formula, space group, case, method, remark, result
cubic IrNiTa2, Fm-3m, (311) facet, ML-r2SCAN, -, electron work function 4.23 eV
bromine in copper at 900 K, -, -, ML-r2SCAN, -, ΔG_seg (bulk → GB) -1.09 eV
tetragonal Ga2GeSe, I-42d, (110) facet, ML-r2SCAN, -, IP 5.06 eV
orthorhombic H5Ni4, Cmce, -, ML-PBEsol, -, bulk modulus K 190 GPa
Ca2In on ZnO(000-1), -, -, ML-r2SCAN, -, interface energy -3.36 J/m^2
Ni3Pt2Ta2, C2/m, -, ML-r2SCAN, -, shear modulus G 86 GPa
ScBi7Ti16O44, P1, -, ML-r²SCANh, -, formation energy from the elements -2.84 eV atom⁻¹
monolayer MoS2 on Y(0001), -, -, ML-r²SCAN+rVV10, -, unrelaxed work of separation W_sep 2.11 J/m^2
monoclinic ErN6SbSr2, P21/c, -, ML-r2SCAN, -, electron band mass 0.69 m₀
rhombohedral At3RbSi, R3c, (02-21) facet, ML-r²SCAN+rVV10, -, surface energy per unit area 0.16 J/m^2
orthorhombic AgBa2Te, Cmcm, -, ML-r2SCAN, -, r2SCAN plasma frequency 2.17 eV
Pd(111) on a FeSi-type RhSi(110) substrate, -, -, ML-r²SCAN+rVV10, this method failed a lab check, reversible work per unit area to separate the interface into two free surfaces 3.73 J/m^2
orthorhombic Er4Si4Y3, Immm, -, ML-r2SCAN, -, shear modulus G 50 GPa
rhombohedral Ag2Cr2S3SiTe3, R3m, -, ML-r²SCAN+rVV10, without LO-TO splitting, highest Γ-point phonon frequency 471 cm-1
cubic ordered Cd0.75Zn0.25S, P-43m, -, ML-r2SCAN, -, εs 9.0
tetragonal La3LuPrSm3, P4mm, -, ML-r2SCAN, -, bulk modulus K 30.4 GPa
Si3CO4, Cmcm, interstitial Si, ML-r²SCAN with HSE06 band edges, further charges may be stable, (+/0) thermodynamic transition level above the valence band edge 3.84 eV
VPt3 on AlGaAs2(001), -, -, ML-r²SCAN with HSE06 band edges, this method failed a lab check, electron barrier height 0.96 eV
monoclinic Cu2La2SSe3, P21, -, ML-r2SCAN, -, electron band mass 0.66 m₀
monoclinic Cd(C4H3O2N2)Cl·H2O, P21/c, "neutral N-site vacancy, nitrogen-rich environment", ML-r²SCAN+rVV10, -, defect formation enthalpy ΔHf 2.74 eV
Sb, Fm-3m, dilute Ag solute, ML-r2SCAN, -, heat of solution with respect to the pure elemental solute 0.33 eV
Co3Mo on amorphous SiO2, -, -, ML-r2SCAN, a learned potential made the glass, unrelaxed work of separation 1.10 J/m^2
NiPd2P4S2, P21/c, -, ML-r²SCAN+rVV10, -, εs 15.8
P, Cmce, dilute Sc solute, ML-r²SCAN+rVV10, -, heat of solution with respect to the pure elemental solute -1.42 eV